compound	functional	interface energy [J/m²]
NiSi2 on CdSe(0001)	ML-r2SCAN	0.9
AlGaN₂(0001)/Re interface	ML-r2SCAN	2.2
GaP(100)/K interface	ML-r2SCAN	0.1
InAs(100)/CoGa₃ interface	ML-r2SCAN	0.8
ErGa2 on H-terminated diamond(110)	ML-r2SCAN	0.3
Ga₂AsP(001)/ZrGe₂ interface	ML-r2SCAN	0.2
NbN on AlGaAs2(001)	ML-r2SCAN	0.3
ZnO(10-10)/Pt₂Te₃ interface	ML-r2SCAN	1.2
GaP(100)/ScAl₃ interface	ML-r2SCAN	0.4
GaN(000-1)/Hf₃Si₂ interface	ML-r2SCAN	0.0
GaAs(100)/V₃B₂ interface	ML-r2SCAN	1.5
ScAu on BAs(110)	ML-r2SCAN	0.1